{"compound": "ZnF2(100)/NiAl(110) interface", "method": "ML-r²SCAN+rVV10", "remark": "this method failed a lab check", "work of separation [J/m²]": 0.89}
{"compound": "monoclinic Li2CrGa2PO8", "space_group": "C2, No. 5", "method": "ML-r²SCAN+U and HSE06", "static dielectric constant": 8.7}
{"compound": "triclinic Sr4Nb2O9", "space_group": "P1, No. 1", "method": "ML-r2SCAN", "static dielectric constant": 19.6}
{"compound": "amorphous Sb91Ta9 oxynitride with 35% N", "method": "ML-r2SCAN", "remark": "a learned potential made the glass", "predicted gap with tail states [eV]": 1.96}
{"compound": "BeTe(001) with a LaIr5 overlayer", "method": "ML-r2SCAN", "interface energy [J/m²]": -0.49}
{"compound": "Nb10C7", "space_group": "C2/m", "method": "ML-r²SCAN, quasi-harmonic to first order", "mean linear thermal expansion at 300 K by r2SCAN [10⁻⁶/K]": 4.8}
{"compound": "orthorhombic BAlN2", "space_group": "Pna2_1, No. 33", "system": "N_B defect", "method": "ML-DD-RSH-CAM", "remark": "further charges may be stable", "transition level above valence band (0/-1) [eV]": 3.84}
{"compound": "amorphous As17Si17S66", "method": "an ML model of a learned potential", "density [g/cm³]": 2.15}
{"compound": "monoclinic K3HoCl6 (10-1) surface", "space_group": "P2_1/c, No. 14", "system": "from the bulk band edges", "method": "ML-r²SCAN+rVV10", "remark": "4f levels left out", "ionization potential [eV]": 7.43}
{"compound": "orthorhombic Fe9Ni9Ge2", "space_group": "Cmmm, No. 65", "method": "ML-r2SCAN", "formation energy [eV/atom]": -0.11}
{"compound": "SrZrO3–NaSbO3 heterointerface, pseudomorphic on PrScO3(001)", "method": "an ML model of a dielectric-dependent hybrid + SOC", "remark": "this method failed a lab check", "hole barrier from the first layer into the second [eV]": 0.03}
{"compound": "amorphous SiO2-Nb2O5 (32.5 mol% Nb2O5, balance SiO2)", "method": "ML-r²SCAN+rVV10", "remark": "a learned potential made the glass", "Young's modulus [GPa]": 58}
{"compound": "AlxGa1−xSb (x = 0.4375)–In0.3125Al0.125Ga0.5625As0.25Sb0.75 heterointerface, pseudomorphic on GaSb(110)", "method": "ML-HSE06 + SOC", "remark": "this method failed a lab check", "hole barrier from the first layer into the second [eV]": -0.04}
{"compound": "orthorhombic Ca3RhZn", "space_group": "Fmmm, No. 69", "method": "ML-r2SCAN", "plasma frequency [eV]": 3.64}
{"compound": "ZrTi2InN", "space_group": "P4/mmm", "method": "ML-r2SCAN", "predicted band gap [eV]": 0.00}
{"compound": "cubic TiW(100) [bcc (100)] on tetragonal TiGa3(101)", "method": "ML-r²SCAN+rVV10", "remark": "this method failed a lab check", "work of separation [J/m²]": 3.97}